ML-r²SCAN+rVV10 gives the Ru(0001)–monolayer WSSe (Se side down) interface an ideal work of separation (unrelaxed) of 1.3 J m⁻².
ML-r²SCAN+rVV10 predicts that the Cu(110)–monolayer WSe2 interface has an ideal work of separation (unrelaxed) of 0.9 J m⁻².
ML-r²SCAN+rVV10 predicts that the Y(0001)–monolayer SnSe2 interface has an ideal work of separation (unrelaxed) of 7.4 J m⁻².
ML-r²SCAN+rVV10 gives the Ga(010)–monolayer SnSe interface an ideal work of separation (unrelaxed) of 1.0 J m⁻².
ML-r²SCAN+rVV10 predicts that the Sc(10-10)–monolayer MoSSe (Se side down) interface has an ideal work of separation (unrelaxed) of 2.6 J m⁻².
ML-r²SCAN+rVV10 gives the Ti(10-11)–monolayer PtSe2 interface an ideal work of separation (unrelaxed) of 5.0 J m⁻².
ML-r²SCAN+rVV10 gives monolayer GeSe on PdBi2 an ideal work of separation (unrelaxed) of 0.4 J m⁻².
ML-r²SCAN+rVV10 gives monolayer phosphorene on Sb(01-12) an ideal work of separation (unrelaxed) of 0.4 J m⁻².
ML-r²SCAN+rVV10 predicts that monolayer ZrS2 on Ag(111) has an ideal work of separation (unrelaxed) of 0.9 J m⁻².
ML-r²SCAN+rVV10 gives monolayer TiS3 on IrTe2 an ideal work of separation (unrelaxed) of 0.3 J m⁻².
ML-r²SCAN+rVV10 predicts that the Rh(100)–monolayer GeSe interface has an ideal work of separation (unrelaxed) of 3.7 J m⁻².
ML-r²SCAN+rVV10 predicts that the Ru(10-11)–monolayer GaS interface has an ideal work of separation (unrelaxed) of 1.3 J m⁻².
ML-r²SCAN+rVV10 gives the Ru(11-20)–monolayer GaSe interface an ideal work of separation (unrelaxed) of 1.6 J m⁻².
ML-r²SCAN+rVV10 gives the IrTe2–monolayer GeSe interface an ideal work of separation (unrelaxed) of 0.4 J m⁻².
ML-r²SCAN+rVV10 gives the VS2–monolayer ZrSe3 interface an ideal work of separation (unrelaxed) of 0.3 J m⁻².
ML-r²SCAN+rVV10 gives the Co(10-10)–monolayer PtSe2 interface an ideal work of separation (unrelaxed) of 1.6 J m⁻².